Formula; Method; Remark; Energy of formation ΔE_f [eV atom⁻¹]
amorphous Sn57Mg30S7Zr6 oxide; ML-r2SCAN+rVV10; a learned potential made the glass; -2.20
titanium tantalum zinc oxide glass (Ta/(Ti+Ta+Zn) = 0.12, Zn/(Ti+Ta+Zn) = 0.1); ML-r2SCAN+rVV10; a learned potential made the glass; -3.15
non-crystalline Co–Ti (59 at.% Co and 41 at.% Ti); ML-DFT-r2SCAN; a learned potential made the glass; -0.13
Si–B–O–H glass (67 at.% Si, 8 at.% B, 16 at.% O and 9 at.% H, 2.380 g/cc); ML-r2SCAN+rVV10; a learned potential made the glass; -0.37